Surrogate-model predictions for materials that may not exist (not simulated directly).

With ML-r2SCAN with HSE06 band edges, we obtain for a sulfur-on-indium antisite defect in InSbS₄ [Imma] (remark: further charges may be stable) an E(0/-) - E_VBM of 1.1 eV.
Calculations on a nitrogen dopant on an oxygen site in C₁₈H₃₂CdS₆O₈ [C2] with ML-DD-RSH-CAM (remark: further charges may be stable) yield an E(0/-) - E_VBM of 4.0 eV.
Calculations on a rhenium dopant on a hafnium site in ordered Hf₀.₂₅Zr₀.₇₅O₂ [P1] with ML-hybrid DFT (HSE06) (remark: further charges may be stable) yield an E(0/-) - E_VBM of 3.7 eV.
Calculations on interstitial dysprosium in DyOCl [R3̄m] with ML-DD-RSH-CAM (remark: further charges may be stable; 4f levels left out) yield an E(0/-) - E_VBM of 6.8 eV.
Calculations on a magnesium dopant on a scandium site in ScY₃O₆ [Cmc2₁] with ML-hybrid DFT (HSE06) (remark: further charges may be stable) yield an E(0/-) - E_VBM of 0.8 eV.
With ML-r2SCAN with HSE06 band edges, we obtain for interstitial lead in Pb₃O₅Te [Cmc2₁] (remark: further charges may be stable) an E(0/-) - E_VBM of 2.6 eV.
With ML-r2SCAN with HSE06 band edges, we obtain for a zinc-on-calcium antisite defect in Zn₂CaAs₂ [P3̄m1] (remark: further charges may be stable) an E(0/-) - E_VBM of 0.8 eV.
With ML-DD-RSH-CAM, we obtain for Zn on Rh's site in RhAsS [P213] (remark: further charges may be stable) an E(0/-) - E_VBM of 0.1 eV.